Calculated results with some random noise added

Task: estimate the approximate HSE06 result for C on O's site next to Lu on Hf's site in monoclinic HfO2.
Answer: reaction energy gain for C_O(+1) + Lu_Hf(-1) → C_O–Lu_Hf(0) 0.01 eV